Estimates, from a fitted model

- NaPd3F7: ML-estimated polycrystalline shear modulus ~ 20.1 GPa
- InGd7O12: ML-estimated polycrystalline shear modulus ~ 57 GPa